Q: What does ML-r2SCAN meta-GGA give for the Ca4Rh4As3(20-1) surface (space group C2/c)?
A: The work function Φ is 2.78 eV.

Task: estimate the ML-r2SCAN with HSE06 band edges result for β-Ga2O3(-201) covered by Ni (remark: this method failed a lab check).
Answer: electron barrier height 0.78 eV

Q: What does ML-r2SCAN meta-GGA give for the neutral Te vacancy in ScAsTe (space group P4/nmm) (Te-rich)?
A: The defect formation energy is 0.99 eV.

Q: What does ML-HSE06 hybrid DFT give for Ca2InCl5 (space group P-1)?
A: The predicted E_g is 4.32 eV.

Q: What does ML-r2SCAN+rVV10 give for monoclinic Ga2O3(100) on top of TlBiTe2(10-14) (remark: this method failed a lab check)?
A: The interfacial work of separation is 0.42 J/m².

Task: estimate the ML-HSE06+SOC result for the InGaAs (In content 18.75%)/AlAsSb (Sb content 81.25%) heterojunction (substrate: Al0.5Ga0.5Sb(001)) (remark: this method failed a lab check).
Answer: E_v(In0.1875Ga0.8125As) - E_v(AlAs0.1875Sb0.8125) 0.21 eV

Task: estimate the ML-r2SCAN with HSE06 band edges result for ScNi on Si(110), with segregated S (remark: this method failed a lab check).
Answer: electron barrier height 0.33 eV

Q: What does ML-r2SCAN meta-GGA give for Mg6Ir7O16 (space group I-43d)?
A: The average linear thermal expansivity at T = 300 K is 6.2 ×10⁻⁶ K⁻¹.